Estimates for ideal, clean interfaces

formula  method  remark  work of separation [J/m²]
hexagonal NbN(10-12)/TaN(11-20) (P-62m) stack  ML-predicted r²SCAN+rVV10  -  4
LaMg(111)/cubic ZrO2(110) stack  ML-predicted r²SCAN+rVV10  this method failed a lab check: work of separation  1.8
CoB(001)/Pt(100) stack  ML-predicted r²SCAN+rVV10  -  4.5
BaNb7O9(001)/Mo(100) stack  ML-predicted r²SCAN+rVV10  -  2.4
TaP(101)/Cs2TeBr6(111) stack  ML-predicted r²SCAN+rVV10  this method failed a lab check: work of separation  0.8
Mo(110)/TiAl-terminated Ti3AlC(001) interface  ML-predicted r²SCAN+rVV10  this method has passed no lab check, and failed one on pairs that react  3.9
MoGe2(101)/NaN3(01-12) stack  ML-predicted r²SCAN+rVV10  this method failed a lab check: work of separation  0.8
VN(100)/cubic CuI(110) stack  ML-predicted r²SCAN+rVV10  this method failed a lab check: work of separation  0.6
Pm-3m SrTl(110) on P-3m1 Ce2N2Se(01-11)  ML-predicted r²SCAN+rVV10  this method failed a lab check: work of separation  1.1
Ta3B2(111)/MnSb(10-10) stack  ML-predicted r²SCAN+rVV10  -  2.9
Fm-3m NiSi2(110) on Pm-3m ErMg(100)  ML-predicted r²SCAN+rVV10  -  3.3
Fm-3m Co2FeAl(110) on Pm-3m YPt3(100)  ML-predicted r²SCAN+rVV10  -  4.2
cubic CdSe(100)/cubic GeTe(100) stack  ML-predicted r²SCAN+rVV10  -  0.6
TiRe(100)/TaNi2(110) stack  ML-predicted r²SCAN+rVV10  -  5.3
Hf2Si(101)/fcc Co(110) stack  ML-predicted r²SCAN+rVV10  -  4.1
CaWO4(101)/FeAs2(001) stack  ML-predicted r²SCAN+rVV10  -  0.8
Bi(0001)/AlF3(11−20) interface  ML-predicted r²SCAN+rVV10  this method failed a lab check: a work of adhesion's change between two substrates  0.2
LaZn5(10-10)/CaCd2P2(10-11) stack  ML-predicted r²SCAN+rVV10  this method failed a lab check: work of separation  1.4
NbAs(001)/BaNiF6(10-10) stack  ML-predicted r²SCAN+rVV10  this method failed a lab check: work of separation  3.2
LaRu2(111)/GeSe(100) stack  ML-predicted r²SCAN+rVV10  this method failed a lab check: work of separation  2.1
LaH2(110)/Au(100) stack  ML-predicted r²SCAN+rVV10  -  1.9
Cu3Sn(001)/RuO2(101) stack  ML-predicted r²SCAN+rVV10  -  1.4
Nb3B2(100)/IrO2(110) stack  ML-predicted r²SCAN+rVV10  -  5.2
Ca4As2O(001)/SnF4(001) stack  ML-predicted r²SCAN+rVV10  -  0.6